Approximate values from a learned model for known or invented materials

Within ML-HSE06, Mn on B's site in AuBS2 (space group Cc) (remark: further charges may be stable) is found to have an acceptor level (-/0) above E$_{v}$ of 0.4 eV.
Within ML-r2SCAN, a (2 1 1)-oriented surface of IrNbNi$_{4}$ (space group F-43m) is found to have a work function Φ of 4.6 eV.
Fe23O32 (space group C2/m) was studied in ML-r2SCAN+U, where its effective mass of a hole (m*$_{h}$) equals 9 mₑ.
Within ML-r2SCAN+rVV10, CdP$_{2}$Sb$_{2}$Zn$_{4}$ (space group Cm) (temperature: 300) is found to have an isotropic average of the lattice thermal conductivity tensor at 300 K without isotopic disorder (phonon Boltzmann equation, r2SCAN meta-GGA) of 1.4 W/m·K.
Within ML-r2SCAN, a (10-11)-oriented surface of CuK$_{15}$S$_{32}$W$_{8}$ (space group R-3m) is found to have a surface formation energy of 0.2 J/m2.
Within ML-HSE06, Ge$_{3}$LiTe$_{4}$ (space group Amm2) is found to have a predicted bandgap energy of 0.0 eV.
Within ML-r2SCAN+rVV10 with HSE06 band edges, La$_{2}$O$_{2}$S(0001) covered by CrSb(10-10) (remark: this method failed a lab check) is found to have a Schottky barrier Φ$_{n}$ of 1.8 eV.
Cs9Gd2U2Mo6Br3O29 (space group P1) was studied in ML-r2SCAN, where its electron band mass equals 17 mₑ.
C on Se's site in ScSe2 (space group C2/m) was studied in ML-DD-RSH-CAM (remark: further charges may be stable), where its donor level (0/+) above E$_{v}$ equals 0.5 eV.
Within ML-r2SCAN, AlBaNaO$_{6}$ (space group P312) (calculated at 300 K) is found to have a k$_{L}$ (no isotope scattering) of 3 W/m·K.
MgF$_{2}$(101) covered by BaAg$_{5}$(11-21) was studied in ML-r2SCAN+rVV10 with HSE06 band edges (remark: this method failed a lab check), where its Schottky barrier Φ$_{n}$ equals 2.5 eV.
Within ML-r2SCAN+rVV10 with HSE06 band edges, an IrP$_{3}$(110)/Si(100) junction is found to have a ΔE$_{v}$ (IrP$_{3}$ relative to Si) of 0.9 eV.